Estimated by a model fitted to DFT

rhombohedral LaAlO3, B atom occupying a La site paired with Ti replacing a La atom
functional: estimated HSE06
binding energy of the complex formed via B_La(0) + Ti_La(+1) → B_La–Ti_La(+1): 0.66 eV

C (Fd-3m), K_i defect next to the C monovacancy
functional: ML-HSE06
binding energy (positive if they attract) (Fermi level at the valence band's top): 2.33 eV

cubic BAs, one N atom in place of a host As atom as a nearest neighbour of the Si_B substitutional defect
functional: surrogate HSE06
binding energy of the neutral pair: 1.54 eV

monoclinic ZrO2, complex of substitutional S on the O sublattice and Sc replacing a Zr atom
functional: ML-predicted HSE06
Fermi-level-dependent binding energy at mid-gap: 0.28 eV

ZB GaAs, C-on-As substitution immediately neighbouring an interstitial H atom
functional: estimated HSE06
binding energy of the 0 complex: 1.36 eV

beta-Si3N4 (P63/m), one S atom in place of a host N atom and one Sc atom in place of a host Si atom side by side
functional: estimated HSE06
binding energy when E_F lies at the conduction band's bottom: -0.59 eV

quartz (SiO2) (P3221), Be_i-F_i complex
functional: ML-HSE06
binding energy (positive if they attract) (between neutral defects): 3.86 eV

h-BN (P63/mmc), nearest-neighbour configuration of the Cu_B substitutional defect and Ba occupying one B site
functional: estimated HSE06
binding energy (positive if they attract) (Ba_B(+1) + Cu_B(-1) → Ba_B–Cu_B(0)): 2.16 eV

tetragonal SrTiO3 (I4/mcm), C_Sr-Zr_Sr pair
functional: surrogate HSE06
charge-conserving binding energy for C_Sr(+2) + Zr_Sr(+2) → C_Sr–Zr_Sr(+4): 0.45 eV

Hf0.5Zr0.5O2 in hafnia's polar orthorhombic form, with Hf and Zr in alternate (001) planes, B replacing a Zr atom paired with a Ge_Zr substitution
functional: ML-predicted HSE06
binding energy when E_F lies at mid-gap: 0.55 eV

rutile SnO2, complex of an Al atom occupying a Sn site and Zr replacing a Sn atom
functional: estimated HSE06
binding energy (positive if they attract) (between neutral defects): 0.21 eV

β-Ga2O3, nearest-neighbor pair of Sb in place of one Ga atom and a Mg_Ga substitution
functional: ML-HSE06
association energy for Mg_Ga(-1) + Sb_Ga(+2) → Mg_Ga–Sb_Ga(+1): 0.91 eV

fluorite CaF2, substitutional W on the Ca sublattice next to an O atom at an interstitial site
functional: ML-estimated HSE06
binding energy for W_Ca(+2) + O_i(-1) → W_Ca–O_i(+1): 1.53 eV

2H-WS2 (P63/mmc), substitutional F on the S site paired with Li substituting for W at nearest-neighbour distance
functional: ML-estimated HSE06
binding energy (positive if they attract) (F_S(0) + Li_W(-2) → F_S–Li_W(-2)): 2.47 eV

hexagonal La2O3 (P-3m1), nearest-neighbour pair of Mn at an interstitial site and Si at a site normally held by La
functional: ML-HSE06
pair binding energy at total charge -2: 1.1 eV

2H-MoS2 (P63/mmc), I substituting for S next to a Se atom occupying a S site
functional: ML-predicted HSE06
binding energy (Fermi level at mid-gap): -0.08 eV

Ge-I, Pd_Ge-Sb_Ge pair
functional: ML-HSE06
energy released by the reaction Pd_Ge(-1) + Sb_Ge(+1) → Pd_Ge–Sb_Ge(0): 0.49 eV

InGaZnO4 (P2/m), nearest-neighbor pair of an O interstitial and substitutional Ag on the Ga sublattice, an ordered alloy
functional: surrogate HSE06
binding energy of the pair in charge state +1: 0.62 eV

3C-SiC, B_Si-Li_i pair
functional: ML-estimated HSE06
complex binding energy with E_F at mid-gap: 1.03 eV

CuAu-I ordered InGaAs2 (P-4m2), single Co interstitial paired with a single Si atom replacing In at nearest-neighbour distance, an ordered alloy
functional: estimated HSE06
neutral complex dissociation energy: -0.31 eV

cubic Sc2O3 (Ia-3), Ga_Sc-Li_i pair
functional: ML-predicted HSE06
binding energy in the neutral charge state: 0.81 eV

polar orthorhombic HfO2, Si on O's site next to interstitial F
functional: surrogate HSE06
complex binding energy for total charge -3: 0.36 eV

zincite (ZnO), single Sn atom replacing Zn immediately neighbouring P on the Zn sublattice
functional: ML-predicted HSE06
fixed-charge binding energy for P_Zn(+1) + Sn_Zn(+2) → P_Zn–Sn_Zn(+3): -0.42 eV

zinc-blende GaSb, complex of gallium replacing an antimony atom and nitrogen on the antimony site
functional: ML-estimated HSE06
energy lowering upon pairing, Ga_Sb(-1) + N_Sb(0) → Ga_Sb–N_Sb(-1): 0.17 eV